# Properties predicted by machine learning

ML-r2SCAN run on cubic AuYSb (space group F-43m) (remark: without LO-TO splitting) finished: top optical phonon = 138 cm-1
ML-r2SCAN+rVV10 with HSE06 band edges run on I4/mmm WSi2(101) on P212121 BaSiO3(001) (remark: this method failed a lab check) finished: electron barrier = 1.9 eV
ML-r2SCAN+rVV10 run on orthorhombic YRuMg(010) surface (space group Pnma) finished: surface energy = 1.4 J/m2
an ML model of a dielectric-dependent hybrid + SOC run on YInO3/PbHfO3 heterojunction, strained to SrTiO3 (001) (remark: this method failed a lab check) finished: electron barrier from the first layer into the second = -1.3 eV